# Machine-learning estimates for real and hypothetical materials (not calculations)

We ran ML-r²SCAN+rVV10 with HSE06 band edges on the hexagonal BeO (11-20)/rhombohedral LaSb5O12 (10-11) heterojunction and found that its VBO (BeO relative to LaSb5O12) is -0.3 eV. We ran ML-r²SCAN+rVV10 on ordered Sn0.5Ge0.5Se2 (I-4) and found that its bulk modulus is 21 GPa. When TiN(001) on SnO2-ended BaSnO3(001) (cubic perovskite structure) is calculated with ML-r²SCAN+rVV10 with HSE06 band edges, the ΦBn is -0.7 eV. We ran ML-DD-r²SCANH with spin-orbit coupling on Ba5Er2Al2ZrO13 (P63/mmc) (remark: 4f levels left out) and found that its estimated E_gap is 5.8 eV. We ran an ML model of an optimally tuned hybrid with spin-orbit coupling on MnZn2Ga2P4 (P2221) and found that its estimated E_gap is 1.6 eV. When an YInO3/CaSnO3 heterostructure (substrate: NdScO3(001)) is calculated with an ML model of a dielectric-dependent hybrid+SOC (remark: this method failed a lab check), the CBO (CaSnO3 relative to YInO3) is -1.1 eV. When a film of a-Sc2O3 on InAs is calculated with ML-r²SCAN with hybrid band edges (remark: a learned potential made the glass; this method failed a lab check), the electron tunneling barrier is 3.3 eV. We ran ML-r²SCAN on glassy LaGeOxNy (La:Ge = 86:14, O:N = 90:10) (remark: a learned potential made the glass) and found that its ε(0) is 25. When a ScCu2Ga/c-BN (110) Schottky contact is calculated with ML-r²SCAN, the interfacial energy σ is 2.8 J/m². When the MgWO4 (010)–Au (001) interface is calculated with ML-r²SCAN+rVV10 with HSE06 band edges, the ΦBn is 1.5 eV. We ran ML-r²SCAN on Sr8GeTi7O24 (I4mm) and found that its E_form is -3.3 eV/atom. When MoO(P2O7) (P21/c) is calculated with ML-r²SCAN, the effective hole mass is 8 m_e. We ran ML-HSE06 on B on Si's site in Ba2Si3O8 (P21/c) (remark: further charges may be stable) and found that its charge-state transition level (0/-) referenced to the VBM is 1.5 eV. When Li2Sc2Te3O (R-3m) is calculated with ML-r²SCAN, the bulk modulus is 48 GPa. We ran ML-r²SCAN+rVV10 with HSE06 band edges on Fm-3m PbF2(111) on P-31m PbSb2O6(10-12) and found that its VBO (PbF2 relative to PbSb2O6) is -0.8 eV. We ran ML-r²SCAN with hybrid band edges on a film of a-Pr0.8Hf0.2O1.6 on 3C-SiC (remark: a learned potential made the glass; this method failed a lab check; 4f levels left out) and found that its electron tunneling barrier is 2.8 eV.